Rough figures, taken from calculations and perturbed at random

crystal; symmetry; system; method; remark; result
bixbyite In2O3; -; carbon–gallium complex (C_O–Ga_In); approximate hybrid DFT (HSE06); -; association energy for C_O^{••} + Ga_In^{×} -> (C_O-Ga_In)^{••} (energy cost of separating the pair) 1.01 eV
monoclinic Ga2O3; -; iron–hydrogen complex (Fe_Ga–H_i); approximate hybrid DFT (HSE06); -; association energy for Fe_Ga^{×} + H_i^{•} -> (Fe_Ga-H_i)^{•} (energy cost of separating the pair) -0.14 eV
InGaZnO4; P2/m; silicon–zinc complex (Si_Ga–Zn_Ga), an ordered alloy; approximate hybrid DFT (HSE06); -; donor ionization energy (+/0) 2.89 eV
ZrSiO4; I4_1/amd; lanthanum incorporated on the zirconium sublattice; approximate hybrid DFT (HSE06); -; acceptor ionization energy (0/-) 0.67 eV
4H-SiC; P6_3mc; germanium–vacancy complex (Ge_Si–V_C); approximate hybrid DFT (HSE06); -; acceptor ionization energy (0/-) 2.84 eV
wurtzite GaN; -; vacancy-assisted diffusion of substitutional aluminum on gallium sites, charge state -3; approximate DFT (r2SCAN); -; migration energy in the (0 0 1) plane 2.39 eV
2H-MoS2; P6_3/mmc; fluorine–oxygen complex (F_S–O_S); approximate hybrid DFT (HSE06); -; (+/0) level relative to the valence band maximum 0.63 eV
tetragonal SrTiO3; -; interstitial copper (Cu_i) diffusion, charge state +1; approximate DFT (r2SCAN); -; E_mig for 3D diffusion 1.77 eV
α-quartz SiO2; -; arsenic–carbon complex (As_Si–C_O); approximate hybrid DFT (HSE06); "As_Si–C_O(-3) has rearranged away from the named sites; the host may rearrange around As_Si–C_O(-3); As_Si–C_O(-3) may not be converged; As_Si–C_O can rearrange into a lower defect"; (-/3-) level relative to the valence band maximum 7.11 eV
Si; Fd-3m; Cu migration by the interstitial mechanism, diamond-cubic, charge +1; approximate hybrid DFT (HSE06); -; E_mig for 3D diffusion 0.55 eV
zinc-blende BAs; -; interstitial bromine (Br_i) diffusion, charge state +1; approximate DFT (r2SCAN); -; E_mig for 3D diffusion 1.25 eV
alpha-Al2O3; -; silicon–zinc complex (Si_Al–Zn_Al); approximate hybrid DFT (HSE06); -; association energy for Si_Al^{•} + Zn_Al^{•} -> (Si_Al-Zn_Al)^{••} (energy cost of separating the pair) -0.14 eV